ML-r2SCAN meta-GGA gives hexagonal Ba5Zn5In [P-6m2] a daylight transmittance of a 10 nm film of 35.5 %. ML-r2SCAN meta-GGA gives orthorhombic CaAu10Ge2 [Fmmm] a daylight transmittance of a 10 nm film of 28.0 %. ML-r2SCAN meta-GGA gives monoclinic SrHf2Cr3Cu2Si6 [P21/m] a daylight transmittance of a 10 nm film of 23.0 %. ML-r2SCAN meta-GGA gives trigonal CaY4Cu4Pd7S [P3m1] a daylight transmittance of a 10 nm film of 33.2 %. ML-r2SCAN meta-GGA gives orthorhombic AuRh4S8 [Cmmm] a daylight transmittance of a 10 nm film of 30.9 %. ML-r2SCAN meta-GGA gives trigonal MgZr2H6 [P-3m1] a daylight transmittance of a 10 nm film of 35.6 %. ML-r2SCAN meta-GGA gives tetragonal ScPt6Zn [P4/mmm] a daylight transmittance of a 10 nm film of 13.7 %. ML-r2SCAN meta-GGA predicts that orthorhombic CGe3 [Pnma] has a daylight transmittance of a 10 nm film of 33.3 %. ML-r2SCAN meta-GGA predicts that hexagonal Nb14CoBi [P-6m2] has a daylight transmittance of a 10 nm film of 16.8 %. ML-r2SCAN meta-GGA predicts that Zr2MnSi2 [P21/c] has a daylight transmittance of a 10 nm film of 25.3 %. ML-r2SCAN meta-GGA gives trigonal La14TlIn [P-31m] a daylight transmittance of a 10 nm film of 20.0 %. ML-r2SCAN meta-GGA gives tetragonal YWMnSi2 [I-4m2] a daylight transmittance of a 10 nm film of 23.5 %.